Surrogate-model predictions

wurtzite AlN (P63mc), Br on N's site next to interstitial N; ML-hybrid DFT (HSE06) (remark: shallow levels aren't counted); (+3/+2) defect level above the top of the valence band 0.65 eV
rutile SnO2 (P42/mnm), Mo on Sn's site next to a vacancy of O; surrogate hybrid DFT (HSE06) (remark: shallow levels aren't counted); (+3/+2) defect level above the top of the valence band 1.49 eV
monoclinic ZrO2, Zn diffusing interstitially, q = +2; surrogate hybrid DFT (HSE06); migration barrier 2.19 eV
hexagonal La2O3, Br diffusing interstitially, q = -1; ML-DFT (r2SCAN); migration barrier 0.9 eV
tungstenite (WS2) (P6_3/mmc), Ge–vacancy defect pair (Ge_W–V_S); ML-hybrid DFT (HSE06); binding energy E_b (Fermi energy at mid-gap, isolated defects minus complex) 0.56 eV
zinc-blende GaSb (F-43m), As on Sb's site next to Ga on Sb's site; ML-estimated hybrid DFT (HSE06) (remark: shallow levels aren't counted); (−1/−2) defect level above the top of the valence band 0.26 eV
diamond cubic Si (Fd-3m), Ag–Na defect pair (Ag_Si–Na_i); ML-predicted hybrid DFT (HSE06) (remark: shallow levels aren't counted); (−1/−2) defect level above the top of the valence band 1.14 eV
wurtzite ZnO (P6_3mc), C–Y defect pair (C_Zn–Y_Zn); ML-estimated hybrid DFT (HSE06); binding energy E_b (Fermi energy at the valence band edge, isolated defects minus complex) -0.44 eV
2H-WSe2, Ge–Hf defect pair (Ge_W–Hf_W); ML-hybrid DFT (HSE06); binding energy E_b ((Ge_W–Hf_W)⁻² from Ge_W⁻¹ + Hf_W⁻¹, isolated defects minus complex) 0.01 eV
θ-Al2O3, Y–C defect pair (Y_Al–C_i); estimated hybrid DFT (HSE06); binding energy E_b (Fermi energy at the valence band edge, isolated defects minus complex) 0 eV
diamond (C), Si–Sn defect pair (Si_C–Sn_C); surrogate hybrid DFT (HSE06) (remark: shallow levels aren't counted); (+2/+1) defect level above the top of the valence band 0.2 eV
rutile GeO2 (P42/mnm), Y on Ge's site next to interstitial H; ML-estimated hybrid DFT (HSE06); binding energy E_b ((Y_Ge–H_i)⁰ from Y_Ge⁻¹ + H_i⁺¹, isolated defects minus complex) 0.76 eV
4H-SiC, Cl–Cu defect pair (Cl_C–Cu_i); estimated hybrid DFT (HSE06); binding energy E_b ((Cl_C–Cu_i)⁻¹ from Cl_C⁰ + Cu_i⁻¹, isolated defects minus complex) 1.24 eV
beta-Si3N4, Mn–Ti defect pair (Mn_Si–Ti_Si); ML-hybrid DFT (HSE06) (remark: shallow levels aren't counted); (−2/−3) defect level above the top of the valence band 4.77 eV
baddeleyite-type HfO2, Li–Ti defect pair (Li_Hf–Ti_Hf); ML-estimated hybrid DFT (HSE06) (remark: shallow levels aren't counted); (0/−1) defect level above the top of the valence band 1.04 eV
anatase (TiO2), Al–Be defect pair (Al_Ti–Be_Ti); ML-predicted hybrid DFT (HSE06); binding energy E_b (neutral defects, isolated defects minus complex) 0.79 eV
h-BN (P6_3/mmc), Mo–N defect pair (Mo_B–N_B); ML-estimated hybrid DFT (HSE06) (remark: shallow levels aren't counted); (−1/−2) defect level below the bottom of the conduction band 0.19 eV
HfZrO4 (Pc), Sc on Hf's site next to Si on Zr's site, an ordered alloy; surrogate hybrid DFT (HSE06); binding energy E_b ((Sc_Hf–Si_Zr)⁻³ from Sc_Hf⁻¹ + Si_Zr⁻², isolated defects minus complex) -0.13 eV
bixbyite In2O3 (Ia-3), Ca on In's site next to interstitial N; ML-estimated hybrid DFT (HSE06); binding energy E_b (neutral defects, isolated defects minus complex) 2.31 eV
CuAu-I ordered In0.5Ga0.5As, Zr–Cr defect pair (Zr_In–Cr_i), an ordered alloy; ML-predicted hybrid DFT (HSE06); binding energy E_b ((Zr_In–Cr_i)⁺² from Zr_In⁺¹ + Cr_i⁺¹, isolated defects minus complex) -0.14 eV
zircon-type HfSiO4, Mg–P defect pair (Mg_Si–P_Si); ML-hybrid DFT (HSE06); binding energy E_b ((Mg_Si–P_Si)⁺¹ from Mg_Si⁰ + P_Si⁺¹, isolated defects minus complex) 0.33 eV
orthorhombic Si2N2O, Mn diffusing interstitially, q = 0; surrogate DFT (r2SCAN); migration barrier 0.43 eV
cubic BAs, vacancy–Cu defect pair (V_As–Cu_i); ML-predicted hybrid DFT (HSE06) (remark: shallow levels aren't counted); (+1/0) defect level above the top of the valence band 0.46 eV
C54 TiSi2, diffusion of Si-site W via Si vacancies; surrogate DFT (r2SCAN); migration barrier 1.75 eV
tetragonal SrTiO3 (I4/mcm), Na on Sr's site next to Zr on Sr's site; surrogate hybrid DFT (HSE06) (remark: shallow levels aren't counted); (+1/0) defect level above the top of the valence band 3.26 eV
ordered zinc-blende Si0.5Ge0.5, Al diffusing interstitially, q = 0; estimated DFT (r2SCAN); migration barrier 1.37 eV
Au (Fm-3m), S migration by the vacancy mechanism, fcc, on Au's site, paired with a vacancy of Au; ML-estimated DFT (r2SCAN); migration barrier 0.27 eV
wurtzite BeO (P63mc), vacancy of O next to interstitial Cu; estimated hybrid DFT (HSE06) (remark: shallow levels aren't counted); (−1/−2) defect level above the top of the valence band 8.08 eV
sphalerite (ZnS), Mg–vacancy defect pair (Mg_Zn–V_Zn); ML-estimated hybrid DFT (HSE06); binding energy E_b ((Mg_Zn–V_Zn)⁻² from Mg_Zn⁰ + V_Zn⁻², isolated defects minus complex) 0.09 eV
diamond-cubic Ge (Fd-3m), interstitial F paired with interstitial vanadium; ML-hybrid DFT (HSE06); binding energy E_b ((F_i–vanadium_i)⁰ from F_i⁻¹ + vanadium_i⁺¹, isolated defects minus complex) 0.77 eV
β-Ga2O3, W–Cu defect pair (W_Ga–Cu_i); estimated hybrid DFT (HSE06); binding energy E_b ((W_Ga–Cu_i)⁺³ from W_Ga⁺² + Cu_i⁺¹, isolated defects minus complex) -0.52 eV
alpha-quartz SiO2 (P3221), Ge on Si's site next to interstitial Si; estimated hybrid DFT (HSE06); binding energy E_b (Fermi energy at the conduction band edge, isolated defects minus complex) 1.33 eV